1. Ca2NbO3N in Cmc21: ML-r²SCAN (remark: without LO-TO splitting) top optical phonon 897 cm⁻¹
2. Y₂MgO₄ in P2₁, monoclinic: ML-r²SCAN electronic permittivity by r2SCAN 3.7
3. PdTe₂/Ge(111) interface: ML-r²SCAN interface energy 0.4 J/m²
4. C₈H₁₀KNO₆S in P1̄, triclinic: ML-r²SCAN mean linear thermal expansion at 300 K 23 ppm/K
5. LiZn3 in P6/mmm: ML-r2SCAN, quasi-harmonic to first order mean linear thermal expansion at 300 K by r2SCAN 26 10⁻⁶/K
6. AlAs0.5P0.5/Hg0.3125Zn0.6875Se on In0.0625Al0.9375P(001): ML-HSE06 with spin–orbit coupling (remark: this method failed a lab check) electron barrier from the first layer into the second -0.5 eV
7. monolayer PdSe₂ on a Ru(0001) electrode: ML-r2SCAN+rVV10 with HSE06 band edges (remark: this method failed a lab check) electron barrier 1.1 eV
8. R3m RbIO₃(112̄0) grown on Pnma GeS(001), coincidence cell 2: ML-r2SCAN+rVV10 (remark: this method failed a lab check) work of separation 0.3 J/m²